Estimated by a model fitted to DFT

crystal	method	remark	work of interfacial separation [J m-2]
cubic YPt<sub>3</sub> (100)/cubic PtAl (110)	ML-predicted r²SCAN+rVV10	-	3.9
tetragonal TiSb<sub>2</sub> (112)/cubic NiMnSb (111)	ML-predicted r²SCAN+rVV10	-	2.4
face-centered cubic Au (110)/tetragonal Fe<sub>2</sub>B (101)	ML-predicted r²SCAN+rVV10	-	2.9
trigonal La<sub>2</sub>O<sub>3</sub> (0001)/trigonal TiS<sub>2</sub> (0001)	ML-predicted r²SCAN+rVV10	-	0.6
orthorhombic Ir<sub>3</sub>Si<sub>4</sub> (100)/hexagonal CuScO<sub>2</sub> (11-20)	ML-predicted r²SCAN+rVV10	this method failed a lab check: work of separation	2.1
cubic ScPt (110)/tetragonal NbP (001)	ML-predicted r²SCAN+rVV10	-	3.3
face-centered cubic Th (100)/monoclinic Nb<sub>2</sub>O<sub>5</sub> (111)	ML-predicted r²SCAN+rVV10	this method failed a lab check: work of separation	2.9
cubic TaN (100)/trigonal CuScS<sub>2</sub> (11-20)	ML-predicted r²SCAN+rVV10	this method failed a lab check: work of separation	1.6
P63/m Nb3Se4(10-10) on Cmcm FeAl6(100)	ML-predicted r²SCAN+rVV10	-	1.5
Fm-3m NaF(100) on P21/c Ag2SiS3(001)	ML-predicted r²SCAN+rVV10	-	0.3
L12 Ni<sub>3</sub>Si (111)/tetragonal CuGaS<sub>2</sub> (101)	ML-predicted r²SCAN+rVV10	this method failed a lab check: work of separation	1.5
pyrite-type PtAs<sub>2</sub> (100)/cubic MgRh<sub>2</sub>O<sub>4</sub> (100)	ML-predicted r²SCAN+rVV10	-	2.2